Ba4SrCl10 (I4/m, no. 87) was studied in ML-DFT-HSE06, where its estimated band gap with spin-orbit coupling equals 6.6 eV.
K5AuAs2 (P6_3/mmc, no. 194) was studied in ML-DFT-HSE06, where its estimated band gap with spin-orbit coupling equals 0.9 eV.
RaSrF5 (P4/mmm, no. 123) was studied in ML-DFT-r2SCAN, where its estimated band gap with spin-orbit coupling equals 0.2 eV.
Within ML-DFT-HSE06, Gd2MgO4 (Fd-3m, no. 227) is found to have an estimated band gap with spin-orbit coupling of 5.0 eV.
Y2Br5F21 (P2/c) was studied in ML-DFT-r2SCAN, where its estimated band gap with spin-orbit coupling equals 3.2 eV.
MgTh2N3F (R-3m) was studied in ML-DFT-HSE06, where its estimated band gap with spin-orbit coupling equals 2.4 eV.
RbNbO3 (Pbcm, no. 57) was studied in ML-DFT-HSE06, where its estimated band gap with spin-orbit coupling equals 4.9 eV.
Within ML-DFT-HSE06, TiSnGe3O2F10 (P4, no. 75) is found to have an estimated band gap with spin-orbit coupling of 4.0 eV.
CaBi4C3O13 (P6_3, no. 173) was studied in ML-DFT-HSE06, where its estimated band gap with spin-orbit coupling equals 3.7 eV.
Within ML-DFT-r2SCAN, BaGdPd4Si4 (P4/mmm, no. 123) is found to have an estimated band gap with spin-orbit coupling of 0.0 eV.
Within ML-r2SCAN+rVV10, Cu2HgGeTe4 (I-42m) is found to have an estimated band gap with spin-orbit coupling of 0.0 eV.
Sr3SCl3 (R-3, no. 148) was studied in ML-DFT-HSE06, where its estimated band gap with spin-orbit coupling equals 1.1 eV.
Within ML-DFT-r2SCAN, Na3Ag3Sb2O6 (I-43m) is found to have an estimated band gap with spin-orbit coupling of 1.9 eV.
Within ML-DFT-r2SCAN, NdIrSi (I4_1md, no. 109) (remark: 4f levels left out) is found to have an estimated band gap with spin-orbit coupling of 0.0 eV.
RaTi(BO3)2 (R-3m, no. 166) was studied in ML-DFT-r2SCAN, where its estimated band gap with spin-orbit coupling equals 2.5 eV.
Ca2AsAt (R-3m, no. 166) was studied in ML-r2SCAN+rVV10, where its estimated band gap with spin-orbit coupling equals 1.5 eV.
BaRa5Tl3S11 (P-1) was studied in ML-r2SCAN+rVV10, where its estimated band gap with spin-orbit coupling equals 0.9 eV.
Within ML-DFT-HSE06, Bi8Ga16PN23 (Pm, no. 6) is found to have an estimated band gap with spin-orbit coupling of 1.4 eV.
Within ML-r2SCANh, LiCu15Lu16Te16Se16 (Cm, no. 8) is found to have an estimated band gap with spin-orbit coupling of 1.5 eV.
Within ML-DFT-HSE06, Rb3Al2As3 (P2_1/m, no. 11) is found to have an estimated band gap with spin-orbit coupling of 2.0 eV.
Al4ZnIn7Pd6Au2 (P-3m1, no. 164) was studied in ML-DFT-r2SCAN, where its estimated band gap with spin-orbit coupling equals 0.0 eV.
Ba2BiMnO6 (Fm-3m) was studied in ML-r2SCAN+U, where its estimated band gap with spin-orbit coupling equals 0.0 eV.
Within ML-DFT-HSE06, Er4Si2AsO8Cl (Pc, no. 7) (remark: 4f levels left out) is found to have an estimated band gap with spin-orbit coupling of 3.4 eV.
RbLu(SO4)2 (P2/c, no. 13) was studied in ML-DFT-r2SCAN, where its estimated band gap with spin-orbit coupling equals 6.6 eV.